Properties predicted by machine learning for real and hypothetical materials (not first-principles results)

ML-r2SCAN meta-GGA run on AcLi2Nb4O16Pu [R3, rhombohedral] finished: shear elastic modulus = 52 GPa
ML-r2SCAN+rVV10 with HSE06 band edges run on barium molybdate (001)/tin dioxide (110), fit 2 finished: VBM of BaMoO4 relative to SnO2 = -0.4 eV
ML-r2SCAN+rVV10 with HSE06 band edges run on rhenium(0001)/monolayer tin monoxide junction (remark: this method failed a lab check) finished: barrier height ΦBn = 1.6 eV
ML-r2SCAN meta-GGA run on a-HfO2 covered by aluminum antimonide (remark: a learned potential made the glass; this method failed a lab check) finished: effective work function = 3.5 eV
ML-HSE06 hybrid DFT run on Cr7Se6SiTe [P3m1, trigonal] finished: predicted electronic band gap = 0.0 eV
ML-DD-RSH-CAM with spin-orbit coupling run on La2O3 [P63mc, hexagonal] finished: predicted electronic band gap = 6.1 eV
ML-r2SCAN meta-GGA run on LuO6Sc3 [I212121, orthorhombic], (011)-oriented surface finished: ionization energy = 5.5 eV
ML-r2SCAN meta-GGA run on LuN2Sc [R-3m, rhombohedral] finished: incompressibility = 199 GPa
ML-HSE06 hybrid DFT run on BaCu2O10PtSr2Y2 [C2/m, monoclinic] finished: predicted electronic band gap = 3.5 eV
ML-r2SCAN+rVV10 run on 29.8Bi2O3–58.2GeO2–12.1Ga2O3 glass (mol%) (remark: a learned potential made the glass) finished: Young's modulus E = 56 GPa
ML-r2SCAN meta-GGA run on Al7VBi6O21 [P-43m] finished: incompressibility = 135 GPa
ML-r2SCAN meta-GGA run on As2CoPd2Rh [P-4m2, tetragonal], (114)-oriented surface finished: specific surface energy = 1.3 J/m2